Surrogate-model predictions

crystal, theory, remark, work of separation per unit area [J m-2]
fcc Ac(100)/rhombohedral CdCN₂(011̄2), ML-predicted r²SCAN+rVV10, this method failed a lab check: work of separation, 1.32
P-421m BaSe3(100) on P63/mmc GaS(0001), ML-predicted r²SCAN+rVV10, -, 0.19
tetragonal Zr₃Te(110)/monoclinic Pd₇Se₂(001), ML-predicted r²SCAN+rVV10, -, 4.68
β′-NbRu(110)/tetragonal CoPt(001), ML-predicted r²SCAN+rVV10, -, 5.55
orthorhombic Ge₂ON₂(100)/rhombohedral CaPdF₆(112̄0), ML-predicted r²SCAN+rVV10, -, 1.46
fcc Ac(111)/fluorite-type PtIn₂(111), ML-predicted r²SCAN+rVV10, -, 1.94
Pm-3m YPt3(111) on Pnma BaBr2(001), ML-predicted r²SCAN+rVV10, this method failed a lab check: work of separation, 0.83
rhombohedral B₆As(011̄2)/tetragonal Sr₂ZnN₂(110), ML-predicted r²SCAN+rVV10, -, 1.97
trigonal Ta₂C(0001)/orthorhombic PdGe(111), ML-predicted r²SCAN+rVV10, -, 4.09
cubic Ta₃Al₂C(100)/orthorhombic Co₂Si(001), ML-predicted r²SCAN+rVV10, -, 4.21
Pm-3m CoAl(110) on I4/mcm Ta2Ni(101), ML-predicted r²SCAN+rVV10, -, 4.6
cubic TiRu(110)/tetragonal GeO₂(110), ML-predicted r²SCAN+rVV10, this method failed a lab check: work of separation, 2.76